Surrogate-model predictions

| Compound | Functional | Remark | Result |
|---|---|---|---|
| NiAl(110) on top of SrF2(111) | surrogate r2SCAN+rVV10 | this method failed a lab check: a work of adhesion's change between two substrates | work of interfacial separation per unit area 0.5 J m-2 |
| NaMgAs(001)/NaLuS2(10-14) interface | surrogate r2SCAN+rVV10 | - | interface separation energy 0.4 J m-2 |
| I4/mmm HfH2(101) on I-4 ZnAl2Te4(100) | surrogate r2SCAN+rVV10 | this method failed a lab check: work of separation | interface separation energy 0.6 J m-2 |
| P4/nmm LaCuOS(102) on Fd-3m Si(100) | surrogate r2SCAN+rVV10 | - | interface separation energy 1.7 J m-2 |
| Ti3InN(111)/SnSb2Te4(0001) interface | surrogate r2SCAN+rVV10 | this method failed a lab check: work of separation | interface separation energy 1.8 J m-2 |
| Im-3m Nb(100) on Pnma TiB(101) | surrogate r2SCAN+rVV10 | - | interface separation energy 4.6 J m-2 |
| Os(10-10)/Bi2Ru2O7(100) interface | surrogate r2SCAN+rVV10 | - | interface separation energy 2.4 J m-2 |
| MoP(10-10)/CuCrO2(1-102) interface | surrogate r2SCAN+rVV10 | this method failed a lab check: work of separation | interface separation energy 1.1 J m-2 |
| ZrNi3(10-10)/MgB2(10-11) interface | surrogate r2SCAN+rVV10 | - | interface separation energy 3.8 J m-2 |
| Ta4N5(100)/NbO(100) interface | surrogate r2SCAN+rVV10 | - | interface separation energy 3.2 J m-2 |
| K3OI(100)/NaF(100) interface | surrogate r2SCAN+rVV10 | - | interface separation energy 0.4 J m-2 |
| TeO2(110)/Bi4O7(010) interface | surrogate r2SCAN+rVV10 | - | interface separation energy 1.3 J m-2 |
| HfSi2(010)/Sb2S3(100) interface | surrogate r2SCAN+rVV10 | this method failed a lab check: work of separation | interface separation energy 1.9 J m-2 |
| Zr2Se(110)/PdCu3(110) interface | surrogate r2SCAN+rVV10 | - | interface separation energy 3.6 J m-2 |
| Pm-3m ScAl3(111) on P-6m2 TaN(11-20) | surrogate r2SCAN+rVV10 | - | interface separation energy 3.4 J m-2 |
| Ir3Ge7(110)/AuZn(110) interface | surrogate r2SCAN+rVV10 | - | interface separation energy 2.4 J m-2 |
| P63/mmc NiAs(10-10) on Cmcm TiSi2(021) | surrogate r2SCAN+rVV10 | - | interface separation energy 2.2 J m-2 |
| Pm-3m HfIr3(111) on P6/mmm YGa2(0001) | surrogate r2SCAN+rVV10 | - | interface separation energy 3.7 J m-2 |
| Fe(111)/Ti2Se(100) interface | surrogate r2SCAN+rVV10 | - | interface separation energy 3.8 J m-2 |
| ZrW2(110)/Cu2ZnGeS4(110) interface | surrogate r2SCAN+rVV10 | this method failed a lab check: work of separation | interface separation energy 3.2 J m-2 |
| Pnnm PtGe2(110) on Fm-3m CoSi2(110) | surrogate r2SCAN+rVV10 | - | interface separation energy 2 J m-2 |
| Ca3WO6(010)/Ge(110) interface | surrogate r2SCAN+rVV10 | - | interface separation energy 1.3 J m-2 |
| FeNi3(100)/SrCaSn(100) interface | surrogate r2SCAN+rVV10 | this method failed a lab check: work of separation | interface separation energy 1.6 J m-2 |
| 1T'-MoTe2(001)/NbTe4(111) interface | surrogate r2SCAN+rVV10 | - | interface separation energy 0.2 J m-2 |
| Cu3Al(001)/PdP2O6(210) interface | surrogate r2SCAN+rVV10 | this method failed a lab check: work of separation | interface separation energy 1.9 J m-2 |
| Ti2AlN(0001)/Ni3Ge(100) interface | surrogate r2SCAN+rVV10 | - | interface separation energy 6.3 J m-2 |
| V3Sb(110)/Th3P4(110) interface | surrogate r2SCAN+rVV10 | this method failed a lab check: work of separation | interface separation energy 3.9 J m-2 |
| Pnma Ni3B(001) on Im-3m Li(100) | surrogate r2SCAN+rVV10 | - | interface separation energy 2.8 J m-2 |
| ThNi2(10-11)/Mo3Ge(110) interface | surrogate r2SCAN+rVV10 | - | interface separation energy 3.9 J m-2 |
| Ni3Sn4(100)/BaO(100) interface | surrogate r2SCAN+rVV10 | this method failed a lab check: work of separation | interface separation energy 1.5 J m-2 |
| La(111) on top of WSi-ended W5Si3(110) | surrogate r2SCAN+rVV10 | this method has passed no lab check, and failed one on pairs that react | work of interfacial separation per unit area 3 J m-2 |
| Ru(0001) on top of RhSi(001) | surrogate r2SCAN+rVV10 | this method has passed no lab check, and failed one on pairs that react | work of interfacial separation per unit area 4.2 J m-2 |